| Formula | Theory | Remark | Work of separation [J/m²] |
|---|---|---|---|
| Re(0001) bonded to YOF(0001) | ML-r2SCAN+rVV10 | this method failed a lab check | 0.56 |
| Ir(111) on Ti2N(101) (anti-rutile structure) | ML-r2SCAN+rVV10 | this method failed a lab check | 4.34 |
| Os(0001) bonded to KTaO3(110) | ML-r2SCAN+rVV10 | this method failed a lab check | 1.17 |
| Ni(001) bonded to IrO2(100) | ML-r2SCAN+rVV10 | this method failed a lab check | 3.48 |
| Al3Sc(111) on SrVO3(110) (cubic perovskite structure) | ML-r2SCAN+rVV10 | this method failed a lab check | 1.60 |
| In(101) on HfGeO4(112) (scheelite structure) | ML-r2SCAN+rVV10 | this method failed a lab check | 1.27 |
| CuZn(110) bonded to YTaO4(−111) | ML-r2SCAN+rVV10 | this method failed a lab check | 0.68 |
| CuPd(110) bonded to BeO(10−10) | ML-r2SCAN+rVV10 | this method failed a lab check | 0.88 |
| Y(0001) bonded to tungsten carbide-type TaN(10−10) | ML-r2SCAN+rVV10 | this method failed a lab check | 3.21 |
| Pb(001) bonded to CoSi(110) | ML-r2SCAN+rVV10 | this method failed a lab check | 1.26 |
| Ni(111) bonded to Ta-terminated Ta2B(001) | ML-r2SCAN+rVV10 | this method failed a lab check | 5.38 |
| Al3Sc(111) bonded to Al-terminated V2AlC(0001) | ML-r2SCAN+rVV10 | this method failed a lab check | 2.46 |
| Tl(0001) bonded to Hf-terminated SrHfO3(101) | ML-r2SCAN+rVV10 | this method failed a lab check | 0.66 |
| Co(0001) bonded to Hf-terminated SrHfO3(010) | ML-r2SCAN+rVV10 | this method failed a lab check | 1.47 |
| Ca(001) bonded to YOF(0001) | ML-r2SCAN+rVV10 | this method failed a lab check | 0.42 |
| Ca(111) bonded to ZrSi2(001) | ML-r2SCAN+rVV10 | this method failed a lab check | 2.01 |
| Ta(110) bonded to O-terminated PtCoO2(0001) | ML-r2SCAN+rVV10 | this method failed a lab check | 5.26 |
| V(110) bonded to Pd2Si(10−11) | ML-r2SCAN+rVV10 | this method failed a lab check | 3.85 |
| Pt(111) bonded to WO2(111) | ML-r2SCAN+rVV10 | this method failed a lab check | 2.13 |
| Cr(110) bonded to Al2SiO5(101) | ML-r2SCAN+rVV10 | this method failed a lab check | 1.40 |
| CuPd(110) on Pt2Si(100) (ThH2 structure) | ML-r2SCAN+rVV10 | this method failed a lab check | 3.34 |
| Pt(111) on CuAlO2(01−12) (delafossite structure) | ML-r2SCAN+rVV10 | this method failed a lab check | 1.36 |
| Rh(111) bonded to N-terminated Ta2N(11−21) | ML-r2SCAN+rVV10 | this method failed a lab check | 3.44 |
| Y(0001) bonded to AlN(11−20) | ML-r2SCAN+rVV10 | this method failed a lab check | 2.25 |